Surrogate-model predictions

germanium, substitutional In on the Ge sublattice next to a Cl atom at an interstitial site | ML-estimated HSE06 | binding energy (positive if they attract) (between neutral defects): 1.22 eV
In0.5Ga0.5As, with In and Ga in alternate (001) planes (the real alloy is mostly random), I_As-Mg_Ga complex | ML-predicted HSE06 | binding energy (Fermi level at the valence band's top): 0.83 eV
HfZrO4 (Pc), Al_Hf-W_Hf complex, an ordered alloy | surrogate HSE06 | pair binding energy (Al_Hf(0) + W_Hf(+2) → Al_Hf–W_Hf(+2)): 0.36 eV
α-quartz SiO2, complex of a single Li interstitial and the As-on-Si substitution at nearest-neighbour separation | surrogate HSE06 | binding energy (positive if they attract) (between neutral defects): 4.89 eV
β-Ga2O3, As on the Ga site paired with substitutional Si on the O sublattice | ML-predicted HSE06 | energy lowering upon pairing, As_Ga(0) + Si_O(-1) → As_Ga–Si_O(-1): 1.63 eV
bixbyite In2O3, La occupying one In site with Ti on the In sublattice as its nearest neighbour | ML-predicted HSE06 | binding energy of the +2 complex: 0 eV
rutile SnO2, Cl at an interstitial site next to the K-on-Sn substitution | surrogate HSE06 | binding energy (Fermi level at the valence band's top): 0.55 eV
sinoite (Si2N2O), W-on-Si substitution directly beside N occupying one O site | ML-HSE06 | binding energy (attraction positive) for N_O(-1) + W_Si(+2) → N_O–W_Si(+1): 3.12 eV